Learned estimates of DFT results for possibly hypothetical materials (not calculations):

At the ML-r2SCAN level, tetragonal MgFeIr2 (No. 123) shows a shear modulus of 108 GPa.
According to ML-r2SCAN, Rh3In2Sn2 (R-3m) has an estimated band gap of 0.00 eV.